Surrogate-model predictions.

## non-crystalline Si31.9Ca9.5O29.3N29.3
ML-r2SCAN results
remark: a learned potential made the glass
static relative permittivity εr: 8.7

## amorphous Ga54La46 oxide
ML-r2SCAN results
remark: a learned potential made the glass
static relative permittivity εr: 17.8

## non-crystalline gallium-arsenic-tellurium-sulfur (17 at.% Ga, 28 at.% As, 22 at.% Te and 33 at.% S)
ML-r2SCAN results
remark: a learned potential made the glass
static relative permittivity εr: 15.9

## non-crystalline indium-germanium-selenium (13 at.% In, 40 at.% Ge and 47 at.% Se)
ML-r2SCAN results
remark: a learned potential made the glass
static relative permittivity εr: 24.4

## non-crystalline Si23.4P7.2Sc3.8O55.8N9.8
ML-r2SCAN results
remark: a learned potential made the glass
static relative permittivity εr: 5.40

## non-crystalline tungsten-germanium-selenium (18 at.% W, 47 at.% Ge and 35 at.% Se)
ML-r2SCAN results
remark: a learned potential made the glass
static relative permittivity εr: 19.4

## amorphous Si60B32Al8 oxynitride with 64% N
ML-r2SCAN results
remark: a learned potential made the glass
static relative permittivity εr: 6.40

## amorphous Ga18Sb11Si5Te66
ML-r2SCAN results
remark: a learned potential made the glass
static relative permittivity εr: 23.3

## non-crystalline indium-germanium-antimony-selenium (27 at.% In, 16 at.% Ge, 14 at.% Sb and 43 at.% Se)
ML-r2SCAN results
remark: a learned potential made the glass
static relative permittivity εr: 27.6

## non-crystalline Sn19.7Zn5.8W5.4Ga3.1O66
ML-r2SCAN results
remark: a learned potential made the glass
static relative permittivity εr: 14.4

## non-crystalline B26.8Zr13.8O42.8N16.6
ML-r2SCAN results
remark: a learned potential made the glass
static relative permittivity εr: 11.0

## amorphous Al53Hf33Si14 oxynitride with 7% N
ML-r2SCAN results
remark: a learned potential made the glass
static relative permittivity εr: 11.4

## non-crystalline La23Zr18O36N23
ML-r2SCAN results
remark: a learned potential made the glass
static relative permittivity εr: 27.3

## non-crystalline SiN:H (52 at.% Si, 12 at.% N and 36 at.% H, mass density 2.088 g cm⁻³)
ML-r2SCAN results
remark: a learned potential made the glass
static relative permittivity εr: 10.3

## amorphous Zn54Ag46 oxide
ML-r2SCAN results
remark: a learned potential made the glass
static relative permittivity εr: 15.0

## non-crystalline nitrogen-tellurium-hydrogen (10 at.% N, 73 at.% Te and 17 at.% H, mass density 2.211 g cm⁻³)
ML-r2SCAN results
remark: a learned potential made the glass
static relative permittivity εr: 28.6

## amorphous Zr45N35H20 at 2.553 g/cm³
ML-r2SCAN results
remark: a learned potential made the glass
static relative permittivity εr: 18.3

## non-crystalline gallium-germanium-tellurium-selenium (20 at.% Ga, 33 at.% Ge, 41 at.% Te and 6 at.% Se)
ML-r2SCAN results
remark: a learned potential made the glass
static relative permittivity εr: 20.9

## amorphous Ti60La21Zn19 oxide
ML-r2SCAN results
remark: a learned potential made the glass
static relative permittivity εr: 26.1

## non-crystalline germanium-silicon-tellurium (9 at.% Ge, 34 at.% Si and 57 at.% Te)
ML-r2SCAN results
remark: a learned potential made the glass
static relative permittivity εr: 12.1

## non-crystalline Sn15.7Si12.9Zn7.1O64.3
ML-r2SCAN results
remark: a learned potential made the glass
static relative permittivity εr: 9.9

## non-crystalline germanium-silicon-tellurium-selenium (19 at.% Ge, 13 at.% Si, 31 at.% Te and 37 at.% Se)
ML-r2SCAN results
remark: a learned potential made the glass
static relative permittivity εr: 11.9

## non-crystalline Si28.2Ca11O47.4N13.4
ML-r2SCAN results
remark: a learned potential made the glass
static relative permittivity εr: 7.7

## amorphous Ni51W44O5 at 3.077 g/cm³
ML-r2SCAN results
remark: a learned potential made the glass
static relative permittivity εr: 16.9

## non-crystalline germanium-antimony-selenium-sulfur (59 at.% Ge, 7 at.% Sb, 22 at.% Se and 12 at.% S)
ML-r2SCAN results
remark: a learned potential made the glass
static relative permittivity εr: 22.5

## non-crystalline Ti22.2Bi10.2Sr4O63.6
ML-r2SCAN results
remark: a learned potential made the glass
static relative permittivity εr: 28.1

## non-crystalline P15.6Si7.5Ti6.6Zn1.6O68.8
ML-r2SCAN results
remark: a learned potential made the glass
static relative permittivity εr: 7.10

## non-crystalline P23.5Ga7O69.4
ML-r2SCAN results
remark: a learned potential made the glass
static relative permittivity εr: 5.19

## amorphous Sn52Se42Zn6 oxide
ML-r2SCAN results
remark: a learned potential made the glass
static relative permittivity εr: 11.4

## amorphous Ge25Sb12Se63
ML-r2SCAN results
remark: a learned potential made the glass
static relative permittivity εr: 12.2

## non-crystalline In22.1Al16.2P1.2O60.5
ML-r2SCAN results
remark: a learned potential made the glass
static relative permittivity εr: 12.5

## non-crystalline Y32.4B7.6O60
ML-r2SCAN results
remark: a learned potential made the glass
static relative permittivity εr: 16.3